Estimated by a model fitted to DFT

We ran ML-estimated r2SCAN on the interstitial Ca atom carrying total charge +2 in ZrSiO4 (I41/amd) (zircon-type) and found that its migration barrier is 0.25 eV.

When Ga migration by the interstitial mechanism in ZnTe (F-43m) (zinc-blende, charge +1) is calculated with ML-r2SCAN, the migration barrier is 1 eV.

When substitutional N on the Si sublattice diffusing with a Si vacancy [+2] in Si (Fd-3m) (diamond-cubic) is calculated with ML-estimated r2SCAN, the diffusion barrier is 2.51 eV.

When vacancy-mediated As diffusion in ZnO (P63mc) (wurtzite, on O's site, paired with a vacancy of O, charge -1) is calculated with estimated HSE06, the diffusion barrier is 3.04 eV.

We ran surrogate r2SCAN on vacancy-mediated Ni_Hf (V_Hf partner) with charge +2 in HfO2 (monoclinic) and found that its diffusion barrier is 3.32 eV.

We ran ML-estimated r2SCAN on diffusing Bi interstitials with charge +5 in HfZrO4 (ordered ferroelectric) and found that its migration barrier is 2.53 eV.

When Se_O–V_O pair with charge +2 in SiO2 (P3221) (α-quartz) is calculated with ML-r2SCAN, the long-range migration barrier is 3.75 eV.

We ran surrogate HSE06 on migration of interstitial hafnium in YF3 (Pnma) (orthorhombic, charge +2) and found that its migration enthalpy is 1.83 eV.

We ran ML-predicted r2SCAN on the +1 state of the Ta interstitial in germanium and found that its activation energy for migration is 1.72 eV.

When Sn migration by the interstitial mechanism in LaAlO3 (R-3c) (rhombohedral, charge +2) is calculated with ML-predicted r2SCAN, the migration barrier is 1.57 eV.

When Sr on interstitial sites in charge state +2 in CaF2 (fluorite-type) is calculated with estimated r2SCAN, the kinetic barrier to long-range diffusion is 2.43 eV.

When the interstitial Y atom carrying total charge +3 in GeO2 (P3121) (α-quartz) is calculated with ML-predicted r2SCAN, the kinetic barrier to long-range diffusion is 0.56 eV.